Compound	Space group	System	Functional	Result
La3Gd2V5O20	I422	(001) surface	ML-r2SCAN meta-GGA	estimated gap at face 2.84 eV
ZnS0.1875Te0.8125/GaSb on InAs(110)	-	-	ML-HSE06+SOC	estimated second layer's gap 0.615 eV
HfTiSrO5	I-4	-	ML-HSE06 hybrid DFT	reflectance below the gap 0.108
Mg2CuCs3F9	Ima2	-	ML-r2SCAN shifted to the HSE06 gap	birefringence at 589 nm 0.0113